## triclinic C14H18N2S6 (No. 2)
ML-r2SCAN + spin-orbit coupling results
spin-splitting parameter α of the conduction band: 0.000 eV Å

## orthorhombic Ti3Se (No. 74)
ML-r2SCAN+rVV10 results
reflectance (λ = 633 nm): 56 %